formula & symmetry & functional & compression modulus [GPa] \\
\hline
LiAs$_3$S$_6$O$_2$ & P-3, trigonal & ML-DFT (r2SCAN) & 15.8 \\